bilayer MoCdTeO6 was studied in ML-r²SCAN+rVV10 (remark: this method failed a lab check), where its reversible work of separation per unit interface area equals 0.552 J m-2.
A carbon-on-oxygen antisite defect (CO) in C14H9MnO7 in P-1 was studied in ML-DD-RSH-CAM (remark: further charges may be stable), where its acceptor ionization energy (1-/0) equals 3.18 eV.
La2Co2AlN in Immm was studied in ML-r²SCAN, where its formation energy from the elements equals -0.60 eV atom⁻¹.
CsTc4I8 in C2/m was studied in ML-r²SCAN, where its bulk modulus equals 10.4 GPa.